Surrogate-model predictions

estimated HSE06 predicts that the Ge_C-O_i complex in C (space group Fd-3m) (remark: shallow levels aren't counted) has a 0/-2 charge-state transition energy above the VBM of 3.91 eV.